Surrogate-model predictions

Calculations on Cl migration by the interstitial mechanism in C (space group Fd-3m) (diamond-cubic, charge 0) with ML-predicted DFT-r2SCAN yield a migration barrier of 1.9 eV.
With ML-DFT-r2SCAN, we obtain for interstitial vanadium diffusion in zinc-blende InP (space group F-43m, #216) (net charge +4) a migration barrier of 1.94 eV.
With ML-estimated DFT-HSE06, we obtain for N_{i} diffusion in corundum Al2O3 (space group R-3c, #167) (singly positive) a migration barrier of 2.89 eV.
Calculations on vacancy-assisted diffusion of substitutional arsenic on silicon sites in 3C-SiC (space group F-43m, #216) (doubly positive) with surrogate DFT-r2SCAN yield a migration barrier of 6.55 eV.
With ML-estimated DFT-r2SCAN, we obtain for Pt migration by the interstitial mechanism in ZnS (space group F-43m) (zinc-blende, charge +2) a migration barrier of 0.92 eV.
Calculations on Pd migration by the interstitial mechanism in HfO2 (space group Pca21) (polar orthorhombic, charge +3) with ML-DFT-r2SCAN yield a migration barrier of 2.69 eV.
Calculations on vacancy-assisted diffusion of substitutional manganese on aluminum sites in wurtzite AlN (space group P63mc, #186) (triply negative) with ML-predicted DFT-HSE06 yield a migration barrier of 2.41 eV.
With ML-predicted DFT-r2SCAN, we obtain for Ni_{i} diffusion in diamond-cubic Si (space group Fd-3m, #227) (doubly positive) a migration barrier of 0.59 eV.
With ML-estimated DFT-r2SCAN, we obtain for O_{i} diffusion in zinc-blende AlAs (space group F-43m, #216) (doubly negative) a migration barrier of 2.08 eV.
With ML-estimated DFT-r2SCAN, we obtain for Br migration by the interstitial mechanism in Y3Al5O12 (space group Ia-3d) (garnet, charge +1) a migration barrier of 1.13 eV.
With ML-DFT-r2SCAN, we obtain for Ta migration by the vacancy mechanism in TiO2 (space group P42/mnm) (rutile, on Ti's site, paired with a vacancy of Ti, charge -3) a migration barrier of 2.4 eV.
With ML-DFT-HSE06, we obtain for Sb_{i} diffusion in zircon-type HfSiO4 (space group I41/amd, #141) (net charge +5) a migration barrier of 1.97 eV.
With estimated DFT-r2SCAN, we obtain for Cu_{i} diffusion in rock-salt MgO (space group Fm-3m, #225) (doubly positive) a migration barrier of 0.66 eV.
With estimated DFT-r2SCAN, we obtain for C_{i} diffusion in tetragonal SnO (space group P4/nmm, #129) (net charge 0) a migration barrier of 1.38 eV.
With ML-estimated DFT-r2SCAN, we obtain for vacancy-assisted diffusion of substitutional antimony on titanium sites in rock-salt TiC (space group Fm-3m, #225) a migration barrier of 4.98 eV.
Calculations on Na migration by the vacancy mechanism in In2O3 (space group Ia-3) (bixbyite, on In's site, paired with a vacancy of In, charge -5) with ML-estimated DFT-r2SCAN yield a migration barrier of 1.91 eV.